Output of a DFT surrogate

| formula | symmetry | method | remark | result |
|---|---|---|---|---|
| SrZr0.25Sn0.75O3/SrZr0.25Ti0.75O3 heterostructure grown on KTaO3(001) | - | an ML model of a dielectric-dependent hybrid + SOC | this method failed a lab check | conduction band offset (SrZr0.25Ti0.75O3 relative to SrZr0.25Sn0.75O3) -1.17 eV |
| Nb4Mo2C3As3 | C2/c, No. 15 | ML-r2SCAN | - | estimated band gap Eg 0.00 eV |
| PdGa5 on top of AlGaSb2(001) | - | ML-r2SCAN | - | γ_int 0.41 J/m2 |
| amorphous Ge52Sr30Cu12Al6 oxide | - | ML-r²SCAN with HSE06's shift | a learned potential made the glass; this method failed a lab check | estimated Tauc bandgap Eg 4.20 eV |